Surrogate-model predictions for materials that may not exist (not first-principles results).

With ML-r²SCAN, we obtain for Al and Co on each other's sites in Al$_{9}$Co$_{2}$Sr (P6/mmm) (charge: 0) a swap energy ΔE$_{swap}$ for two nearby atoms of 3.48 eV. Calculations on Zn and Sc on each other's sites in ScZn5 (P6/mmm) (charge: 0) with ML-r²SCAN yield a swap energy ΔE$_{swap}$ for two nearby atoms of 2.07 eV. Calculations on Ti and Ni on each other's sites in Ti$_{2}$Ni (Fd-3m) (charge: 0) with ML-r²SCAN yield a swap energy ΔE$_{swap}$ for two nearby atoms of 1.43 eV. With ML-r²SCAN, we obtain for Cd and Sn on each other's sites in SnCdAs$_{2}$ (I-42d) (charge: 0) a swap energy ΔE$_{swap}$ for two nearby atoms of 0.80 eV. With ML-r²SCAN, we obtain for Ru and Sb on each other's sites in RuSb2 (Pnnm) (charge: 0) a swap energy ΔE$_{swap}$ for two nearby atoms of 4.96 eV. Calculations on Ge and Ni on each other's sites in NiTiGe (Pnma) (charge: 0) with ML-r²SCAN yield a swap energy ΔE$_{swap}$ for two nearby atoms of 2.42 eV. Calculations on Ti and Ni on each other's sites in Ni$_{9}$Ti$_{2}$Zr (P-4m2) (charge: 0) with ML-r²SCAN yield a swap energy ΔE$_{swap}$ for two nearby atoms of 1.51 eV. With ML-r²SCAN, we obtain for Mn and Mg on each other's sites in MnMg$_{15}$ (P-6m2) (charge: 0) a swap energy ΔE$_{swap}$ for two nearby atoms of -0.12 eV. Calculations on Ra and Y on each other's sites in Y2RaSe4 (Fd-3m) (charge: 0) with ML-r2SCAN+rVV10 yield a swap energy ΔE$_{swap}$ for two nearby atoms of 1.87 eV. Calculations on Ti and Ta on each other's sites in Ti$_{3}$Ta$_{3}$C$_{5}$ (P6$_{3}$/mmc) (charge: 0) with ML-r²SCAN yield a swap energy ΔE$_{swap}$ for two nearby atoms of 0.01 eV. With ML-r²SCAN, we obtain for Al and Er on each other's sites in AlEr$_{3}$C (R-3m) (charge: 0) a swap energy ΔE$_{swap}$ for two nearby atoms of 4.14 eV. With ML-r²SCAN, we obtain for Cd and Zr on each other's sites in Zr$_{3}$Cd$_{5}$S$_{12}$ (P-62m) (charge: 0) a swap energy ΔE$_{swap}$ for two nearby atoms of 0.94 eV. Calculations on As and Si on each other's sites in Ca3Si2As4 (C2/c) (charge: 0) with ML-r2SCAN+rVV10 yield a swap energy ΔE$_{swap}$ for two nearby atoms of 2.23 eV. Calculations on P and Ba on each other's sites in Ba$_{4}$As$_{2}$P (I-42d) (charge: 0) with ML-r²SCAN yield a swap energy ΔE$_{swap}$ for two nearby atoms of 3.88 eV. With ML-r²SCAN, we obtain for Sb and Al on each other's sites in Al$_{2}$SbP (P-4m2) (charge: 0) a swap energy ΔE$_{swap}$ for two nearby atoms of 2.56 eV. Calculations on Bi and Eu on each other's sites in Bi$_{4}$Eu$_{3}$NaRb$_{2}$K$_{3}$ (P4mm) (charge: 0) with ML-r2SCAN+rVV10 yield a swap energy ΔE$_{swap}$ for two nearby atoms of 2.72 eV. Calculations on Nb and Pb on each other's sites in PbNbLaF$_{10}$ (P-3) (charge: 0) with ML-r²SCAN yield a swap energy ΔE$_{swap}$ for two nearby atoms of 3.85 eV. With ML-r²SCAN, we obtain for Ni and Pt on each other's sites in PtNi$_{2}$ (P1) (charge: 0) a swap energy ΔE$_{swap}$ for two nearby atoms of 0.04 eV. Calculations on Ca and La on each other's sites in RbCaLaBr6 (P-31c) (charge: 0) with ML-r2SCAN+rVV10 yield a swap energy ΔE$_{swap}$ for two nearby atoms of 0.30 eV. With ML-r2SCAN+rVV10, we obtain for Ag and Ca on each other's sites in Zn$_{3}$AgCa$_{2}$ (Cm) (charge: 0) a swap energy ΔE$_{swap}$ for two nearby atoms of 1.37 eV. Calculations on Ti and Zn on each other's sites in Ti6ZnC4 (Cmcm) (charge: 0) with ML-r²SCAN yield a swap energy ΔE$_{swap}$ for two nearby atoms of 3.26 eV. With ML-r²SCAN, we obtain for Ir and Pu on each other's sites in PuIr2 (Fd-3m) (charge: 0) a swap energy ΔE$_{swap}$ for two nearby atoms of 3.53 eV. Calculations on Zn and Pd on each other's sites in SnZnPdHf (F-43m) (charge: 0) with ML-r²SCAN yield a swap energy ΔE$_{swap}$ for two nearby atoms of 0.35 eV. Calculations on In and Mo on each other's sites in Rh$_{3}$MoIn (P2$_{1}$/m) (charge: 0) with ML-r²SCAN yield a swap energy ΔE$_{swap}$ for two nearby atoms of 0.61 eV.